# Properties predicted by machine learning for known or invented materials (not first-principles results)

With ML-r²SCAN+rVV10, we obtain for C₁₀H₉PClNS [P-1] a predicted direct gap E_g^dir of 3.28 eV. Calculations on F16 H2 Mn6 P1 Ra2 [P-1] with ML-r²SCAN+U yield a predicted direct gap E_g^dir of 2.99 eV. Calculations on Ag1 F7 Hg2 Rb2 [I4/mmm] with ML-r²SCAN yield a predicted direct gap E_g^dir of 1.88 eV. Calculations on Ca2Hf6In2MoO20 [P-1] with ML-PBEsol yield a predicted direct gap E_g^dir of 2.20 eV. With ML-HSE06, we obtain for Rb2RuCl4F2 [C2/m] a predicted direct gap E_g^dir of 2.45 eV. Calculations on O5 Ru1 Sb1 Sc1 [P2₁/c] with ML-r²SCAN+rVV10 yield a predicted direct gap E_g^dir of 0.79 eV. With ML-r²SCAN, we obtain for LaPdCrO6 [P-31c] a predicted direct gap E_g^dir of 0.48 eV. Calculations on Ir1 O5 Ra1 Zn1 [C2/c] with ML-r²SCAN yield a predicted direct gap E_g^dir of 0.50 eV.